A fitted model's guesses for real and hypothetical materials (not first-principles results).

Ba₄NiSn₆MoRh₈ (space group Pmc2₁)
functional: ML-DFT-r2SCAN
shear modulus: 30.8 GPa

Y₅As₄Se (space group C2/m)
functional: ML-r2SCAN+rVV10
shear modulus: 59 GPa

Li2Cd2Te3 (space group R-3m)
functional: ML-r2SCAN+rVV10
shear modulus: 15.5 GPa

Ba₂FePO₆ (space group P6₃/mmc)
functional: ML-r2SCAN+U
shear modulus: 61 GPa

Ti₄Bi₃Te (space group R3̄m)
functional: ML-r2SCAN+rVV10
shear modulus: 38.9 GPa

Dy₃S₂OF₃ (space group P3)
functional: ML-r2SCAN+rVV10
shear modulus: 65 GPa

Mn₂Ru₃Al₃ (space group Cm)
functional: ML-DFT-r2SCAN
shear modulus: 99 GPa

NaLiNbSbO₆ (space group C2)
functional: ML-DFT-r2SCAN
shear modulus: 43.2 GPa

La₃CePd₄ (space group Pm)
functional: ML-DFT-r2SCAN
shear modulus: 17.5 GPa

La₆CoRh₅ (space group Cmmm)
functional: ML-DFT-r2SCAN
shear modulus: 21.7 GPa

ZrTi₈O₆ (space group P2/m)
functional: ML-DFT-r2SCAN
shear modulus: 118 GPa

CoNi₄Mo₂P₇ (space group P4mm)
functional: ML-DFT-r2SCAN
shear modulus: 97 GPa